Estimates, from a fitted model

# ML-estimated volume per atom [Å³ per atom]; ML-estimated shear modulus [GPa]
Sn6Hf3Cs6N10: 23 24.0
SeH10Sb2O7: 11.1 10.6
MnSrAsF: 19.9 31.7
CsErGeSe4: 31 12.4
Rb2SrV2O7: 17.6 17.4
CdClBr (Cmc21): 27 10.4
AlCe2Ge2: 24 40.1
CuLa: 24 14.5
Er3As2H2O10: 11.9 52
SrFeSe2O6: 14.7 24.1
InAsO4: 12.8 45.1
Pr5Sn3: 31 31.1
SiNiSe: 15.5 63
Tl2Te3Cl14: 30 6.6
H4C6SeI2O2: 15.8 5.7
MoNaCs2Br6: 34 8.2